# A fitted model's guesses for materials that may not exist (not first-principles results)

Crystal, Symmetry, System, Functional, VBM depth below vacuum [eV]
hexagonal YFeCO(10-10) surface, No. 186, from the bulk band edges, ML-HSE, 4.23